These calculated values have been blurred a little, so none is exact.

In approximate PBE0, the E_b (F_O• + F_O• → (F_O–F_O)••, energy cost of separating the pair) associated with F on O's site next to F on O's site in MgO (Fm-3m) is about -0.39 eV.
The approximate r2SCAN functional places the max. E_TS over solute jumps for vacancy-mediated Cu diffusion on the Ta sublattice in bcc tantalum (Im3̄m, no. 229) at 1.04 eV.
Within approximate r2SCAN, the energy of vacancy formation for vacancy-mediated Ge diffusion on the Ni sublattice in fcc nickel (Fm3̄m, no. 225) comes to about 1.3 eV.
With the approximate r2SCAN functional, the ΔE (substituting for Ge in Si₀.₅Ge₀.₅ atomic layer 2, relative to the main interface site) for Sb in place of Ge or Si at the interface of Si0.5Ge0.5 on Si(001) (1.69×10¹⁴ per cm²) (remark: the alloy is an ordered stand-in) works out to 0.0 eV.
For the conduction-band edge of SnSe₂ above that of In₂Se₃-oct of the SnSe₂/In2Se3-oct vdW heterojunction, approximate r²SCAN+rVV10 with HSE06 band edges yields about 0.09 eV.
Note that the approximate HSE06+SOC valence-band edge of In₀.₈₇₅Al₀.₁₂₅Sb above that of In₀.₈₇₅Ga₀.₁₂₅Sb for In0.875Al0.125Sb/In0.875Ga0.125Sb on In0.875Al0.125Sb(110) (remark: a layer has next to no gap) is -0.21 eV.
The approximate HSE06 number for the energy barrier for migration along [0 1 0] of N diffusing interstitially in θ-alumina (C2/m, no. 12, charge state -1) is 1.41 eV.
With the approximate r2SCAN functional, the impurity energy at the interface relative to the Ge interior for Bi_Ge at the GaAs/Ge(001) heterointerface (areal density 0.78 × 10¹⁴ cm⁻²) works out to about -0.05 eV.
In the case of FePt (100)/tetragonal HfO₂ (001) (remark: this method failed a lab check: a barrier's change between two metals on one substrate), the p-type Schottky barrier from approximate r²SCAN+rVV10 with HSE06 band edges is 4.38 eV.
Approximate HSE06 E_b (neutral defects, energy cost of separating the pair) for substitutional F on the O site complexed with substitutional Al on the Zr site in HZO (Pc, no. 7, ordered alloy structure): 5.3 eV.
With approximate r2SCAN, the (0/-) charge transition level above the VBM for substitutional Ga on the Si site complexed with substitutional Be on the Si site in 4H-silicon carbide is about 0.03 eV.
The approximate r2SCAN functional places the 3D migration energy barrier E_m for vacancy-mediated Mn diffusion on the Ta sublattice in bcc tantalum (Im3̄m, no. 229) at about 0.79 eV.
With the approximate r²SCAN+rVV10 with HSE06 band edges functional, the valence-band edge of MoSTe above that of Mo₀.₇₅W₀.₂₅Te₂ for Mo0.75W0.25Te2 on MoSTe (remark: this method failed a lab check: barrier for holes) works out to -0.07 eV.
Entry for the BiOCl/WS₂ vdW heterojunction: approximate r²SCAN+rVV10 with HSE06 band edges conduction-band edge of BiOCl above that of WS₂ = about -0.8 eV.
